## stack of two CaS3 monolayers
ML-r²SCAN+rVV10 results
remark: this method failed a lab check
reversible work of separation per unit interface area: 0.324 J/m^2

## stack of two NiTe monolayers
ML-r²SCAN+rVV10 results
remark: this method failed a lab check
reversible work of separation per unit interface area: 0.607 J/m^2

## stack of two CaCl2O4 monolayers
ML-r²SCAN+rVV10 results
remark: this method failed a lab check
reversible work of separation per unit interface area: 0.309 J/m^2

## bilayer Hf2AsS2
ML-r²SCAN+rVV10 results
remark: this method failed a lab check
reversible work of separation per unit interface area: 0.328 J/m^2

## stack of two PdSeO3 monolayers
ML-r²SCAN+rVV10 results
remark: this method failed a lab check
reversible work of separation per unit interface area: 0.408 J/m^2

## stack of two Ti2PS2 monolayers
ML-r²SCAN+rVV10 results
remark: this method failed a lab check
reversible work of separation per unit interface area: 0.371 J/m^2

## stack of two InBr3 monolayers
ML-r²SCAN+rVV10 results
remark: this method failed a lab check
reversible work of separation per unit interface area: 0.176 J/m^2

## bilayer YPSe3
ML-r²SCAN+rVV10 results
remark: this method failed a lab check
reversible work of separation per unit interface area: 0.241 J/m^2

## stack of two Zn2La2S5 monolayers
ML-r²SCAN+rVV10 results
remark: this method failed a lab check
reversible work of separation per unit interface area: 0.418 J/m^2

## stack of two AlSe monolayers
ML-r²SCAN+rVV10 results
remark: this method failed a lab check
reversible work of separation per unit interface area: 0.224 J/m^2

## stack of two InGeTe3 monolayers
ML-r²SCAN+rVV10 results
remark: this method failed a lab check
reversible work of separation per unit interface area: 0.264 J/m^2

## stack of two Lu2Se3 monolayers
ML-r²SCAN+rVV10 results
remark: this method failed a lab check
reversible work of separation per unit interface area: 0.288 J/m^2

## stack of two FeBr2 monolayers
ML-r²SCAN+rVV10 results
remark: this method failed a lab check
reversible work of separation per unit interface area: 0.214 J/m^2

## stack of two NbReTe4 monolayers
ML-r²SCAN+rVV10 results
remark: this method failed a lab check
reversible work of separation per unit interface area: 0.347 J/m^2

## bilayer NiTeS4
ML-r²SCAN+rVV10 results
remark: this method failed a lab check
reversible work of separation per unit interface area: 0.322 J/m^2

## bilayer AuS2
ML-r²SCAN+rVV10 results
remark: this method failed a lab check
reversible work of separation per unit interface area: 0.329 J/m^2

## stack of two CuTe2Cl monolayers
ML-r²SCAN+rVV10 results
remark: this method failed a lab check
reversible work of separation per unit interface area: 0.329 J/m^2

## stack of two NbGe2Te3 monolayers
ML-r²SCAN+rVV10 results
remark: this method failed a lab check
reversible work of separation per unit interface area: 0.341 J/m^2

## stack of two AgTe monolayers
ML-r²SCAN+rVV10 results
remark: this method failed a lab check
reversible work of separation per unit interface area: 0.366 J/m^2

## bilayer NaInI4O12
ML-r²SCAN+rVV10 results
remark: this method failed a lab check
reversible work of separation per unit interface area: 0.756 J/m^2

## stack of two KC2H3O3 monolayers
ML-r²SCAN+rVV10 results
remark: this method failed a lab check
reversible work of separation per unit interface area: 0.223 J/m^2

## bilayer Bi4Te3Se3
ML-r²SCAN+rVV10 results
remark: this method failed a lab check
reversible work of separation per unit interface area: 0.292 J/m^2

## stack of two WCu2Te4 monolayers
ML-r²SCAN+rVV10 results
remark: this method failed a lab check
reversible work of separation per unit interface area: 0.338 J/m^2

## bilayer NbOF3
ML-r²SCAN+rVV10 results
remark: this method failed a lab check
reversible work of separation per unit interface area: 0.341 J/m^2

## stack of two TaRuS4 monolayers
ML-r²SCAN+rVV10 results
remark: this method failed a lab check
reversible work of separation per unit interface area: 0.364 J/m^2

## stack of two In2S5 monolayers
ML-r²SCAN+rVV10 results
remark: this method failed a lab check
reversible work of separation per unit interface area: 0.380 J/m^2

## stack of two CrS2 monolayers
ML-r²SCAN+rVV10 results
remark: this method failed a lab check
reversible work of separation per unit interface area: 0.387 J/m^2

## stack of two WS2 monolayers
ML-r²SCAN+rVV10 results
remark: this method failed a lab check
reversible work of separation per unit interface area: 0.344 J/m^2

## stack of two YPS4 monolayers
ML-r²SCAN+rVV10 results
remark: this method failed a lab check
reversible work of separation per unit interface area: 0.217 J/m^2

## stack of two IrNiTe4 monolayers
ML-r²SCAN+rVV10 results
remark: this method failed a lab check
reversible work of separation per unit interface area: 0.747 J/m^2

## stack of two Ga2S5 monolayers
ML-r²SCAN+rVV10 results
remark: this method failed a lab check
reversible work of separation per unit interface area: 0.294 J/m^2